Rough figures, taken from calculations and perturbed at random.

The value we adopt for the approximate HSE06 metastable transition level ε(0/−1) measured down from the CBM of the complex formed by fluorine substituting for oxygen and yttrium substituting for zirconium (F_O–Y_Zr) in zircon (ZrSiO₄) is 0.2 eV.
At the approximate r2SCAN level, the energy on the Si site in the first atomic layer of Si₀.₇₅Ge₀.₂₅ relative to the main interface site for Tl substituting for Ge or Si at the Si/Si₀.₇₅Ge₀.₂₅(001) interface (1.66×10¹⁴ cm⁻²) (remark: the alloy is an ordered stand-in) is about 0.06 eV.
In approximate HSE06+SOC, the hole barrier from AlAs₀.₅Sb₀.₅ into In₀.₃₇₅Ga₀.₆₂₅As associated with the interface of AlAs₀.₅Sb₀.₅ with In₀.₃₇₅Ga₀.₆₂₅As (substrate: InP(001)) is about -0.30 eV.
For a system consisting of an interfacial Pb_Ge or Pb_Si defect in the Ge/Si(111) heterostructure (1.95×10¹⁴ cm⁻²), the approximate HSE06 change in band offsets (germanium relative to silicon) is -0.03 eV.
The table lists the approximate r2SCAN relative energy of the most stable configuration found at 3.85 Å separation (q = +1, closest pair set to zero) for Ga on Si's site next to S on Si's site in diamond cubic Si (Fd-3m) as 0.7 eV.
For the migration barrier Em in the [0 0 1] direction for Kᵢ migration in ordered ferroelectric HfZrO₄ (#7, q = +1), the approximate r2SCAN value is about 1.5 eV.
In the approximate r2SCAN description of Be migration by the interstitial mechanism in HfZrO4 (Pc, ordered ferroelectric, charge +2), the migration barrier Em in the [1 0 0] direction is about 0.7 eV.
